Crystal & Symmetry & System & Theory & Remark & Result \\
\hline
tetragonal MgCdZn$_2$Se$_4$ & I$\bar{4}$2m & Cd vacancy, in the growth that favours it most & ML-r²SCAN+rVV10 with HSE06 band edges & further charges may be stable & E$_{form}$ (E$_F$ at midgap) 1.55 eV \\
orthorhombic Mg$_2$CdAs$_2$ & Ibca & P dopant on an As site & an ML model of the study of a defect (r²SCAN, against HSE06's band edges, with one trapped carrier's self-interaction removed) & further charges may be stable & defect formation energy at mid-gap under the most favorable growth conditions 0.13 eV \\
Nb2SiO5 & P-1 & N on O's site, in the growth that favours it most & ML-r²SCAN with HSE06 band edges & further charges may be stable & E$_{form}$ (E$_F$ at midgap) 0.85 eV \\
tetragonal Bi$_2$Ge$_2$O$_7$ & I$\bar{4}$2d & Co dopant on a Ge site & an ML model of the study of a defect (r²SCAN, against HSE06's band edges) & further charges may be stable & defect formation energy at mid-gap under the most favorable growth conditions 0.32 eV \\
orthorhombic aluminum fluoride & Cmcm & Fe dopant on an Al site, in the growth that favours it most & ML-r²SCAN with HSE06 band edges & further charges may be stable & E$_{form}$ (E$_F$ at midgap) 0.31 eV \\
tetragonal SrMg$_3$TiN$_4$ & I4$_1$/a & Ta dopant on a Ti site, in the growth that favours it most & ML-r²SCAN with HSE06 band edges & further charges may be stable & E$_{form}$ (E$_F$ at midgap) -0.40 eV \\
monoclinic nickel pyrophosphate & Cc & O self-interstitial, in the growth that favours it most & ML-r²SCAN+rVV10 with HSE06 band edges & further charges may be stable & E$_{form}$ (E$_F$ at midgap) 2.76 eV \\
tetragonal CdZnTe$_2$ & P$\bar{4}$m2 & vanadium dopant on a Zn site, in the growth that favours it most & ML-r²SCAN+rVV10 with HSE06 band edges & further charges may be stable & E$_{form}$ (E$_F$ at midgap) 1.03 eV \\